Task: estimate the ML-r2SCAN+rVV10 with HSE06 band edges result for the CuAu(101)/orthorhombic perovskite-type YAlO3(100) interface.
Answer: n-type SBH 3.6 eV

Task: estimate the ML-r2SCAN result for a neutral In vacancy (V_In) in In2Zn3As (indium zinc arsenide) in #69 (In-rich).
Answer: energy of formation 0.3 eV

Q: What does ML-r2SCAN with HSE06 band edges give for ScPd2Ga on H-terminated diamond(111) (remark: this method failed a lab check)?
A: The n-type SBH is 4.6 eV.

Q: What does ML-r2SCAN on a learned potential's paths give for vacancy-mediated Cu self-diffusion in RbCuHfSe3 (rubidium copper hafnium selenide) in #11 (ion charge: 1, path: the easiest)?
A: The barrier height for migration is 1.1 eV.

Q: What does ML-r2SCAN+rVV10 give for amorphous 80.2TeO2·19.8Bi2O3 (remark: a learned potential made the glass)?
A: The volumetric mass density is 6.6 g/cm3.

Q: What does ML-HSE06 give for Ca2AuNbO6 in R3?
A: The predicted electronic band gap is 3.0 eV.

Q: What does ML-r2SCAN give for the (101) facet of EuReO4 (europium rhenium oxide) in #63?
A: The work function φ is 4.1 eV.

Q: What does ML-r2SCAN give for Zr6Ti4In5N15 in I-42m?
A: The bulk modulus B is 139 GPa.

Task: estimate the ML-r2SCAN result for Mg6Zr21In10Ga14Ir14Pt8 in P4/mmm.
Answer: G-modulus 67 GPa

Task: estimate the ML-r2SCAN+rVV10 result for amorphous Si69Ge20Al11 oxide (remark: a learned potential made the glass).
Answer: Young's modulus 64 GPa

Task: estimate the ML-RPBE result for the (101) surface of Mn2(HPO3)F2 in Pnma.
Answer: CH3 adsorption energy (RPBE) 1.4 eV

Q: What does ML-r2SCAN give for ErAsO4 in I41/amd (remark: without LO-TO splitting)?
A: The highest phonon wavenumber at q = 0 (without LO–TO splitting) is 904 cm^-1.